Surrogate-model predictions (not simulated directly).

Within ML-r2SCAN+rVV10, glassy Zr₀.₃₈Ba₀.₃₅Hf₀.₂₇Ox (remark: a learned potential made the glass) is found to have a Young's modulus of 81 GPa. Mg3Si [Pnma] was studied in ML-r2SCAN meta-GGA, where its bulk modulus equals 49.6 GPa. Na₂LiInF₆(120) [P2₁/c] was studied in ML-r2SCAN meta-GGA, where its surface energy equals 0.57 J/m². LaSb(100) [Fm3̄m] was studied in ML-r2SCAN meta-GGA, where its surface energy equals 0.54 J/m². single-layer arsenene supported on Pd (110) was studied in ML-r2SCAN+rVV10 with HSE06 band edges (remark: this method failed a lab check), where its electron barrier equals 0.98 eV. Within ML-r2SCAN meta-GGA, Pd₂V₅(101̄0) [P6₃/mmc] is found to have a work function of 4.32 eV. Within ML-r2SCAN meta-GGA, largely disordered AgOs in contact with a-SiO₂ (remark: a learned potential made the glass) is found to have a unrelaxed work of separation of 0.38 J/m². KCuNpS₃ [Cmcm] was studied in ML-r2SCAN meta-GGA, where its mean electron mass equals 3.8 electron masses. In (101)/TiSi₂ (111) (C49 structure) was studied in ML-r2SCAN+rVV10 (remark: this method failed a lab check), where its work of separation equals 1.26 J/m². glassy Te₀.₄₈Se₀.₃₃Sb₀.₁As₀.₀₉ was studied in ML-HSE06 hybrid DFT (remark: a learned potential made the glass), where its estimated gap without tail states equals 1.35 eV. P4/nmm BiOBr(001) on Pm-3m KMgF3(100) was studied in ML-r2SCAN+rVV10 with HSE06 band edges, where its valence offset (film less substrate) equals 1.13 eV. Within ML-r2SCAN meta-GGA, V_S× in NaBaAgGeS₄ [P2₁] (μ_S at the S-rich limit) is found to have a defect formation energy of 1.82 eV. The (10-3) surface of C6H13Cl2NO5 [P21] was studied in ML-r2SCAN+rVV10, where its ionization potential equals 6.53 eV. Within ML-r2SCAN meta-GGA, Sr and Ba on each other's sites in BaSrAu2 [P4/mmm] (charge: 0) is found to have an energy to exchange two nearby atoms of -0.10 eV. an a-Hf₀.₆Ti₀.₄O₂/single-layer MoTe₂ stack was studied in ML-r2SCAN with hybrid band edges (remark: a learned potential made the glass; this method failed a lab check), where its electron barrier equals 0.76 eV. Within ML-r2SCAN+rVV10 with HSE06 band edges, P63/mmc Na3As(0001) on P63mc GaN(11-20) is found to have a valence offset (film less substrate) of 1.67 eV.